| formula | space group | theory | remark | result |
|---|---|---|---|---|
| Sc4GeS3 | R-3m | ML-HSE06 | - | predicted VBM–CBM gap 0.0 eV |
| glassy AsSe (atomic ratio As:Se = 39:61) | - | ML-r2SCAN+D3 | a learned potential made the glass | ΔE_form 0.0 eV per atom |